Estimated by a model fitted to DFT

[surrogate r²SCAN+rVV10] Pmmn Cu3Al(100) on R-3m KNdTe2(0001) (remark: this method failed a lab check: work of separation): work of separation = 0.37 J/m²